At the ML-r²SCAN+rVV10 with HSE06 band edges level, the R-3m KLuS2(10-14)/Fd-3m MgAl2O4(100) interface shows an electron barrier from MgAl2O4 into KLuS2 of -1.5 eV.
According to ML-r²SCAN+rVV10 with HSE06 band edges, the I41/a BaWO4(101)/R-3c Al2O3(0001) interface has an electron barrier from Al2O3 into BaWO4 of -2.6 eV.